compound	symmetry	system	theory	E_form [eV]
Pd3NiCo7Fe2Ti9	P-4	neutral Co vacancy (V(Co)), in the cobalt-rich limit	ML-GGA-PBEsol	1.45